# Values estimated by a neural network for possibly hypothetical materials (not simulated directly)

With ML-HSE06 + SOC, we obtain for Al0.5Ga0.5As/AlP on GaAs0.1875P0.8125(001) (remark: this method failed a lab check) a valence band step from AlP to Al0.5Ga0.5As of 1.01 eV.

With ML-r²SCAN, we obtain for NdSc3Hf4O14 (space group R-3m, no. 166) a formation energy from the elements of -3.72 eV per atom.

Calculations on the (021) facet of Cu3P2O8 (space group P-1, no. 2) (from the bulk band edges) with ML-r²SCAN yield an ionization energy of 6.91 eV.

Calculations on Ca2Pt8Si (space group Amm2, no. 38) with ML-r²SCAN yield a formation energy from the elements of -0.78 eV per atom.

Calculations on double-layer CuTe2Cl with ML-r2SCAN+rVV10 (remark: this method failed a lab check) yield a reversible work of separation per unit interface area of 0.329 J/m².

With ML-r²SCAN, we obtain for Ag6Au (space group R-3m, no. 166) a shear modulus G of 28.9 GPa.

Calculations on Nd2Cd3Sn6S2Br20 (space group P1, no. 1) with ML-r2SCAN+rVV10 yield an effective mass of electrons of 1.20 m_0.

Calculations on LaDy4Ge3BiO15 (space group P-1, no. 2) with ML-r²SCAN yield a shear modulus G of 59 GPa.

Calculations on the (104) surface of LaYGa2O6 (space group P4/mmm) (from the bulk band edges) with ML-r²SCAN yield an ionization energy of 6.62 eV.

With ML-HSE06 + SOC, we obtain for In0.375Al0.25Ga0.375P/Al0.375Ga0.625Sb on GaAs(001) (remark: this method failed a lab check) a valence band step from Al0.375Ga0.625Sb to In0.375Al0.25Ga0.375P of -1.54 eV.

Calculations on C14H8ClMoHgNO3 (space group P21) with ML-r2SCAN+rVV10 yield an effective mass of electrons of 7.0 m_0.

With ML-r²SCAN, we obtain for KRbBa2Ce2O8 (space group P21) an effective mass of a hole (m*_h) of 4.4 m_0.